Values estimated by a neural network for materials that may not exist (not simulated directly):

Task: estimate the ML-DFT-r2SCAN result for triclinic Cs₃F₇Sr₂ in P1̄.
Answer: ε_∞ (r2SCAN) 2.18

Q: What does ML-DFT-HSE06 give for monoclinic silver metaphosphate in P2₁/c?
A: The optical dielectric constant is 2.85.

Task: estimate the ML-DFT-HSE06 result for tetragonal F₆InKRb₂ in I4/m.
Answer: optical dielectric constant 1.99

Task: estimate the ML-DFT-r2SCAN result for tetragonal Ba₂O₈Zr₃ in I4/m.
Answer: ε_∞ (r2SCAN) 3.90

Task: estimate the ML-DFT-r2SCAN result for tetragonal CdCu₂HfTe₄ in I4̄.
Answer: ε_∞ (r2SCAN) 9.5

Q: What does ML-DFT-HSE06 give for triclinic F₈HgO₂V₂ in P1̄?
A: The optical dielectric constant is 2.68.

Task: estimate the ML-DFT-HSE06 result for orthorhombic rubidium disulfide in Immm.
Answer: optical dielectric constant 2.75

Task: estimate the ML-r2SCAN and r2SCAN+rVV10 result for orthorhombic AlGaSrTe₄ in I222.
Answer: optical dielectric constant 7.56

Task: estimate the ML-DFT-HSE06 result for Sr3MgV3Se2O14 in P-1.
Answer: optical dielectric constant 3.44

Q: What does ML-DFT-r2SCAN give for monoclinic O₃S₂Si₃Te in P2₁?
A: The optical dielectric constant is 3.55.

Task: estimate the ML-DFT-HSE06 result for triclinic Hf₃O₁₄P₂Sn₃Te in P1̄.
Answer: optical dielectric constant 4.13

Q: What does ML-DFT-PBEsol give for Nb2CuBiO7 in P63/mmc?
A: The optical dielectric constant is 8.4.